{"compound": "Co(0001)/YAlO₃(010)", "method": "ML-r²SCAN+rVV10", "remark": "this method failed a lab check", "work of separation [J/m²]": 2.1}